Approximate values: calculated results with some random noise added.

When In on Zn's site next to a vacancy of Zn in wurtzite ZnO (P63mc) is treated with approximate r²SCAN, the binding energy Eb for (In_{Zn}–v_{Zn})× formed from In_{Zn}• + v_{Zn}′ (energy released on pairing) is about 0.81 eV.
Approximate HSE06 puts the binding energy Eb for p-type limit, EF = Ev (energy released on pairing) for Ga on Sb's site next to Ga on Sb's site in zinc-blende GaSb (F-43m) (remark: Ga_Sb(0) may not be converged) at about -0.17 eV.
For the binding energy Eb for (Al_{Hf}–Lu_{Hf})′′ formed from Al_{Hf}′ + Lu_{Hf}′ (energy released on pairing) for the Lu_{Hf}–Al_{Hf} complex in monoclinic HfO2, the approximate r²SCAN value is about -0.10 eV.
As for the v_{O}–v_{La} complex in hexagonal La2O3 (P-3m1, no. 164) (remark: the host may rearrange around v_La–v_O(+2); a lower state of v_La–v_O(+2) may be missing; the host may rearrange around v_La(0)), the binding energy Eb for (v_{La}–v_{O})•• formed from v_{La}× + v_{O}•• (energy released on pairing) with approximate HSE06 comes out at about 0.86 eV.
In approximate r²SCAN, the binding energy Eb for (S_{O}–W_{Hf})• formed from S_{O}× + W_{Hf}• (energy released on pairing) associated with the W_{Hf}–S_{O} complex in m-HfO2 (remark: a level of S_O–W_Hf may be missing) is about 0.5 eV.
Going by approximate PBE0, the binding energy Eb for (Zn_{Al}–Zr_{Al})× formed from Zn_{Al}′ + Zr_{Al}• (energy released on pairing) for the Zr_{Al}–Zn_{Al} complex in wurtzite AlN should be 0.72 eV.
With approximate HSE06, the binding energy Eb for EF = Ev + Eg/2 (energy released on pairing) for the O_{C}–Ga_{Si} complex in 4H-SiC is about 1.84 eV.
With the approximate HSE06 functional, the binding energy Eb for (N_{O}–Sb_{Sn})•••••• formed from N_{O}••••• + Sb_{Sn}• (energy released on pairing) for the Sb_{Sn}–N_{O} complex in cassiterite (SnO2) (remark: N_O–Sb_Sn(+6) may not be converged; the host may rearrange around N_O–Sb_Sn(+6); N_O(+5) can rearrange into a lower defect; N_O(+5) may not be converged; the host may rearrange around N_O(+5)) works out to about -0.66 eV.
In the case of the v_{Ga}–Al_{Ga} complex in monoclinic InGaZnO4 (P2/m, no. 10, chemically ordered alloy) (remark: the host may rearrange around Al_Ga–v_Ga(0); Al_Ga–v_Ga can rearrange into a lower defect; the host may rearrange around v_Ga(0); v_Ga can rearrange into a lower defect), the binding energy Eb for (Al_{Ga}–v_{Ga})× formed from Al_{Ga}× + v_{Ga}× (energy released on pairing) from approximate r²SCAN is about 0.07 eV.
Checked the approximate HSE06 binding energy Eb for (Ge_{C}–Si_{C})× formed from Ge_{C}× + Si_{C}× (energy released on pairing) for Ge on C's site next to Si on C's site in C (Fd-3m) and got about -2.7 eV.
For the binding energy Eb for (Na_{Mg}–H_{i})′′ formed from Na_{Mg}′ + H_{i}′ (energy released on pairing) of the H_{i}–Na_{Mg} complex in rocksalt MgO, approximate HSE06 yields -0.25 eV.
According to approximate PBE0, the binding energy Eb for (Fe_{Ga}–Zr_{Ga})• formed from Fe_{Ga}× + Zr_{Ga}• (energy released on pairing) for Fe on Ga's site next to Zr on Ga's site in β-Ga2O3 (C2/m) equals about 0.0 eV.
